ML estimates for materials that may not exist

ML-HSE06 with spin–orbit coupling run on Ge0.1875Si0.8125/Ge0.5625Si0.4375 heterojunction on Si0.40625Ge0.59375(001) (remark: this method failed a lab check) finished: hole barrier from the first layer into the second = -0.20 eV
ML-HSE06 with spin–orbit coupling run on CdS/In0.625Al0.3125Ga0.0625As0.75P0.25 heterojunction on In0.75Al0.25As(001) (remark: this method failed a lab check) finished: hole barrier from the first layer into the second = -1.11 eV